Estimated by a model fitted to DFT

estimated HSE06 hybrid DFT run on 4H-carborundum, (Cr_i–H_i) defect complex (remark: shallow levels aren't counted) finished: (+2/+1) level's depth below the conduction band minimum = 2.59 eV